Machine-learning estimates (not first-principles results)

We ran ML-r²SCAN with HSE06 band edges on Br on S's site in PbNd2Si2S8 in Cc (in the growth that favours it most) (remark: further charges may be stable) and found that its formation energy with Fermi level in mid gap is 0.5 eV.